Machine-learning estimates, not calculations

Task: estimate the estimated r²SCAN+rVV10 result for the TiB2 (10-12)/FeAl6 (100) interface.
Answer: work of separation W_sep 3.35 J m⁻²

Task: estimate the estimated r²SCAN+rVV10 result for the HfH2 (101)/BaS3 (100) interface (remark: this method failed a lab check: work of separation).
Answer: work of separation W_sep 1.99 J m⁻²

Task: estimate the estimated r²SCAN+rVV10 result for I4/mmm WSi2(110) on Fm-3m Ag(110).
Answer: work of separation W_sep 2.3 J m⁻²

Q: What does estimated r²SCAN+rVV10 give for the PrScO3 (100)/trigonal Si3N4 (10-10) interface?
A: The work of separation W_sep is 3.13 J m⁻².

Q: What does estimated r²SCAN+rVV10 give for the Na (100)/Pd3Sn (100) interface?
A: The work of separation W_sep is 1.7 J m⁻².

Task: estimate the estimated r²SCAN+rVV10 result for a Hf (0001) coating on Li-terminated γ-LiAlO2-type LiAlO2 (101) (remark: this method failed a lab check: a work of adhesion's change between two substrates).
Answer: work of separation W_sep 1.46 J m⁻²

Task: estimate the estimated r²SCAN+rVV10 result for the Ba2SnO4 (001)/RbNdSe2 (10-11) interface.
Answer: work of separation W_sep 0.31 J m⁻²

Q: What does estimated r²SCAN+rVV10 give for the LaZn (100)/Pm (0001) interface?
A: The work of separation W_sep is 2.23 J m⁻².